A fitted model's guesses for real and hypothetical materials:

We ran ML-DFT (r2SCAN) on Ca2ScMg9 (space group R-3m, #166) and found that its opaque-surface solar absorptance α_sol is 27.1 %. We ran ML-r2SCAN with spin–orbit coupling on Rb4SrCaMg2Sb4 (space group P1, #1) and found that its Eg (r2SCAN+SOC) is 1.38 eV.